Ca2Ge (space group Pnma), Er on Ca's site, in the growth that favours it most
functional: ML-r2SCAN with HSE06 band edges
remark: further charges may be stable
formation energy with the Fermi level at midgap: 0.1 eV

In<sub>2</sub>Cu<sub>2</sub>SeS<sub>3</sub> (space group C2), Ca<sub>In</sub>, Δμ at the growth limit of lowest defect ΔH<sub>f</sub>
functional: ML-r2SCAN with HSE06 band edges
remark: further charges may be stable
formation energy with the Fermi level at midgap: 1.1 eV

ZnMg<sub>5</sub>O<sub>6</sub> (space group C2/m), H<sub>i</sub>
functional: an ML model of the study of a defect (r2SCAN, against HSE06's band edges)
remark: further charges may be stable
defect formation energy for a midgap Fermi level, minimized over the allowed atomic chemical potentials: 2.1 eV

Ba3Sc4O9 (space group R-3m), Cu on Sc's site, in the growth that favours it most
functional: ML-r2SCAN with HSE06 band edges
remark: further charges may be stable
formation energy with the Fermi level at midgap: 0.3 eV

GaZn<sub>2</sub>O<sub>2</sub>N (space group Cmc2<sub>1</sub>), Cu<sub>i</sub>
functional: an ML model of the study of a defect (r2SCAN, against HSE06's band edges)
remark: further charges may be stable
defect formation energy for a midgap Fermi level, minimized over the allowed atomic chemical potentials: 2.8 eV

LaCS (space group Pnma), Br<sub>S</sub>, Δμ at the growth limit of lowest defect ΔH<sub>f</sub>
functional: ML-r2SCAN with HSE06 band edges
remark: further charges may be stable
formation energy with the Fermi level at midgap: -0.7 eV

barium manganese trioxide (space group Pm), Ru<sub>Ba</sub>
functional: an ML model of the study of a defect (r2SCAN, against HSE06's band edges)
remark: further charges may be stable
defect formation energy for a midgap Fermi level, minimized over the allowed atomic chemical potentials: 2.9 eV

Ga<sub>2</sub>Ag<sub>2</sub>Te<sub>3</sub>Se (space group C2), Sr<sub>Ag</sub>, Δμ at the growth limit of lowest defect ΔH<sub>f</sub>
functional: ML-r2SCAN+rVV10 with HSE06 band edges
remark: further charges may be stable
formation energy with the Fermi level at midgap: 1.7 eV

W<sub>2</sub>RuSe<sub>4</sub> (space group P-1), Au<sub>i</sub>, Δμ at the growth limit of lowest defect ΔH<sub>f</sub>
functional: ML-r2SCAN with HSE06 band edges
remark: further charges may be stable
formation energy with the Fermi level at midgap: 1.4 eV

cadmium aluminum selenide (space group I-4), Pt<sub>Al</sub>
functional: an ML model of the study of a defect (r2SCAN+rVV10, against HSE06's band edges, with one trapped carrier's self-interaction removed)
remark: further charges may be stable
defect formation energy for a midgap Fermi level, minimized over the allowed atomic chemical potentials: 2.4 eV

Sr<sub>4</sub>Ba<sub>3</sub>O<sub>7</sub> (space group Immm), Rb<sub>Ba</sub>, Δμ at the growth limit of lowest defect ΔH<sub>f</sub>
functional: ML-r2SCAN with HSE06 band edges
remark: further charges may be stable
formation energy with the Fermi level at midgap: -0.8 eV

NaCuSe (space group P63/mmc), Mg on Na's site, in the growth that favours it most
functional: ML-r2SCAN with HSE06 band edges
remark: further charges may be stable
formation energy with the Fermi level at midgap: 1.3 eV